# A fitted model's guesses for materials that may not exist (not first-principles results)

We ran ML-r²SCAN on trigonal Hg3Mn3ScO8 [#144] and found that its vib. free energy (298 K) is 18 meV/atom.
When trigonal AgLaTe2 [#164] is calculated with ML-r2SCAN+rVV10, the vib. free energy (298 K) is -73 meV/atom.
When hexagonal SnCsAs [#186] is calculated with ML-r2SCAN+rVV10, the vib. free energy (298 K) is -66 meV/atom.
When monoclinic BaSO3 [#14] is calculated with ML-r²SCAN, the vib. free energy (298 K) is 31 meV/atom.